Mg2Cu on an InAlP2 (110) substrate; ML-r²SCAN; areal energy density of the interface: 0.13 J m⁻²
CsPO2Cl2 (space group Pnma, #62); ML-r²SCAN; CBM effective mass: 0.67 m_e
1L ZrS2/PdBi2; ML-r2SCAN+rVV10; work of adhesion W_adh for rigid separation: 0.47 J m⁻²
La (space group P63/mmc), dilute Ni solute; ML-r²SCAN; solution energy referenced to the solute's elemental chemical potential: 0.34 eV
TaO(AsO4) (space group P21/c), neutral O vacancy, O-rich; ML-r²SCAN; defect formation enthalpy ΔH_f: 2.40 eV
inverse spinel Al2MgO4 (space group P4122, #91), aluminum interstitial, at the chemical potential limit most favorable to the defect; ML-r2SCAN with HSE06 band edges (remark: further charges may be stable); defect formation energy at mid-gap: 2.56 eV
calcium tungsten oxide (Ca3WO6) (space group R-3, #148), substitutional samarium on the calcium site; ML-r2SCAN with HSE06 band edges (remark: further charges may be stable; 4f levels left out); ε(1+/0) − E_v: 3.86 eV
a-Te46Ta22As19S13; ML-r²SCAN (remark: a learned potential made the glass); ε(0): 20.7
CaSi6Au5 (space group P-3, #147); ML-r²SCAN; intraband plasma frequency: 3.23 eV
a-Y2O3–MgO–B2O3 (59.7 mol% Y2O3, 31.9 mol% MgO, 8.4 mol% B2O3); ML-r²SCAN (remark: a learned potential made the glass); ε(0): 16.3
Co2La2SbO9 (space group P-1, #2); ML-r²SCAN; CBM effective mass: 4.4 m_e
NbB2 (space group P6222), neutral Nb vacancy, Nb-rich; ML-r²SCAN; defect formation enthalpy ΔH_f: 2.25 eV
amorphous Ta34Zn27Al23Ag16 oxide; ML-r2SCAN+rVV10 (remark: a learned potential made the glass); elastic modulus: 96 GPa
intermetallic MgAg5Ga6 (space group C2/m, #12); ML-r²SCAN; intraband plasma frequency: 7.33 eV
amorphous Ti0.6Ga0.4O1.8/GaN gate stack; ML-r2SCAN with hybrid band edges (remark: a learned potential made the glass; this method failed a lab check); CBO (insulator relative to the semiconductor): 1.04 eV
Y2Si2S7 (space group C2/m, #12); ML-DD-r2SCANH with spin-orbit coupling; estimated VBM–CBM gap: 3.86 eV
Au6AgGa2LaBa2 (space group Cmmm, #65); ML-r²SCAN; intraband plasma frequency: 3.80 eV
BiLaSe3 (space group R3m), Se on Bi's site; ML-r2SCAN+rVV10 with HSE06 band edges (remark: further charges may be stable); ε(1+/0) − E_v: 0.53 eV
amorphous Mo37Si34Al29; ML-r²SCAN (remark: a learned potential made the glass); formation energy: -0.13 eV/atom
intermetallic Y2MgRh2 (space group Immm, #71); ML-r²SCAN; formation enthalpy: -0.72 eV/atom
a-SiO2/a-HfO2 (oxide layer: 75% Ce + 25% Pm); ML-r²SCAN (remark: a learned potential made the glass; this method failed a lab check; the HfO2 is largely crystalline); gate threshold voltage shift: -0.488 V
palladium rhodium silicide (PdRhSi4) (space group P21/c, #14); ML-HSE06; estimated VBM–CBM gap: 0.00 eV
lithium bismuth oxide (LiBiO3) (space group R-3, #148); ML-r2SCANh (remark: without LO-TO splitting); maximum zone-center phonon frequency (no LO-TO splitting): 596 cm^-1
GeCo5Ga4 (space group P4/mmm, #123); ML-PBEsol; bulk resistivity at room temperature: 11.2 μΩ-cm